Neural-network predictions for possibly hypothetical materials (not first-principles results).

Si0.9375Sn0.0625/In0.5Al0.5P heterojunction, coherently strained to (001)-oriented Si0.3125Ge0.6875 / ML-HSE06+SOC (remark: this method failed a lab check) / hole barrier from the first layer into the second: 0.59 eV
In0.875Al0.125P0.625Sb0.375/In0.0625Al0.25Ga0.6875Sb heterojunction, coherently strained to (110)-oriented GaP0.1875Sb0.8125 / ML-HSE06+SOC (remark: this method failed a lab check) / hole barrier from the first layer into the second: -0.49 eV
In0.375Al0.25Ga0.375As/AlAs0.25Sb0.75 heterojunction, coherently strained to (110)-oriented InP / ML-HSE06+SOC (remark: this method failed a lab check) / hole barrier from the first layer into the second: -0.38 eV
Zn0.1875Cd0.8125S/ZnSe0.25Te0.75 heterojunction, coherently strained to (001)-oriented GaAs / ML-HSE06+SOC (remark: this method failed a lab check) / hole barrier from the first layer into the second: -1.53 eV
Si0.5625Ge0.34375Sn0.09375/In0.0625Al0.9375Sb heterojunction, coherently strained to (110)-oriented GaAs / ML-HSE06+SOC (remark: this method failed a lab check) / hole barrier from the first layer into the second: -0.44 eV
InAs0.6875P0.3125/In0.6875Al0.3125P0.5Sb0.5 heterojunction, coherently strained to (001)-oriented InP / ML-HSE06+SOC (remark: this method failed a lab check) / hole barrier from the first layer into the second: -0.31 eV
In0.75Ga0.25As0.1875P0.8125/Al0.875Ga0.125As heterojunction, coherently strained to (001)-oriented GaAs / ML-HSE06+SOC (remark: this method failed a lab check) / hole barrier from the first layer into the second: 0.24 eV
In0.3125Ga0.6875As/In0.625Ga0.375As0.5625P0.4375 heterojunction, coherently strained to (001)-oriented InP / ML-HSE06+SOC (remark: this method failed a lab check) / hole barrier from the first layer into the second: 0.21 eV